Estimated by a model fitted to DFT

With estimated r²SCAN+rVV10, we obtain for rhombohedral Ni3C(11-23)/tetragonal Pt2Si(101) a work of separation of 3.03 J/m².
Calculations on cubic YNi2(110)/orthorhombic Co2Si(001) with estimated r²SCAN+rVV10 yield a work of separation of 4.56 J/m².
Calculations on the interface between Be(0001) and C49-structured TiSi2(001) with estimated r²SCAN+rVV10 (remark: this method has passed no lab check, and failed one on pairs that react) yield a work of separation of 2.42 J/m².
Calculations on hexagonal Tc(0001)/tetragonal SnO2(110) with estimated r²SCAN+rVV10 (remark: this method failed a lab check: work of separation) yield a work of separation of 2.07 J/m².
Calculations on cubic PaAs(100)/orthorhombic BaPdS2(010) with estimated r²SCAN+rVV10 (remark: this method failed a lab check: work of separation) yield a work of separation of 0.95 J/m².
With estimated r²SCAN+rVV10, we obtain for tetragonal La2BiO2(103)/cubic Yb(111) a work of separation of 1.37 J/m².
Calculations on orthorhombic Sr2In2O5(100)/orthorhombic LaAsTe(101) with estimated r²SCAN+rVV10 yield a work of separation of 1.38 J/m².
With estimated r²SCAN+rVV10, we obtain for tetragonal Hf3Te2(001)/orthorhombic La3TaO7(001) (remark: this method failed a lab check: work of separation) a work of separation of 0.48 J/m².
With estimated r²SCAN+rVV10, we obtain for cubic ScB12(110)/orthorhombic Hf3AlN(010) a work of separation of 5.2 J/m².
With estimated r²SCAN+rVV10, we obtain for cubic InTe(111)/cubic AlP(110) (remark: this method failed a lab check: work of separation) a work of separation of 0.73 J/m².
With estimated r²SCAN+rVV10, we obtain for orthorhombic Pd7Se4(110)/tetragonal Ca4Sb2O(001) (remark: this method failed a lab check: work of separation) a work of separation of 1.57 J/m².
With estimated r²SCAN+rVV10, we obtain for cubic OsSi(100)/trigonal CdAs2O6(10-10) a work of separation of 3.23 J/m².
With estimated r²SCAN+rVV10, we obtain for Fd-3m HfMo2(110) on F-43m TaRuSb(110) (remark: this method failed a lab check: work of separation) a work of separation of 3.9 J/m².
Calculations on Pm-3m NiAl(111) on Pnma PdSi(101) with estimated r²SCAN+rVV10 yield a work of separation of 3.24 J/m².
With estimated r²SCAN+rVV10, we obtain for the interface between Bi(0001) and OsO2(110) (remark: this method has passed no lab check, and failed one on pairs that react) a work of separation of 0.98 J/m².
Calculations on hexagonal Co(10-10)/cubic NbRh3(110) with estimated r²SCAN+rVV10 yield a work of separation of 5.07 J/m².
With estimated r²SCAN+rVV10, we obtain for Fm-3m TaC(100) on Cmmm CdUO4(010) (remark: this method failed a lab check: work of separation) a work of separation of 1.72 J/m².
With estimated r²SCAN+rVV10, we obtain for cubic TiTc(110)/cubic LuRh2(100) a work of separation of 4.13 J/m².
Calculations on cubic NdCd(110)/orthorhombic GdScO3(100) with estimated r²SCAN+rVV10 (remark: this method failed a lab check: work of separation) yield a work of separation of 1.76 J/m².
Calculations on Pnma NiGe(001) on I4/mcm Mo5Si3(100) with estimated r²SCAN+rVV10 yield a work of separation of 3.55 J/m².
Calculations on I4/mmm TaNi2(112) on Fd-3m TiW(100) [bcc (100)] with estimated r²SCAN+rVV10 yield a work of separation of 5.4 J/m².
Calculations on Pa-3 PtP2(100) on C2/c Ba2ZnO3(001) with estimated r²SCAN+rVV10 yield a work of separation of 1.35 J/m².
With estimated r²SCAN+rVV10, we obtain for orthorhombic Y3Ge4(001)/cubic LaNi2(100) a work of separation of 2.2 J/m².
With estimated r²SCAN+rVV10, we obtain for orthorhombic BaH2(100)/tetragonal PbTiO3(100) a work of separation of 1.86 J/m².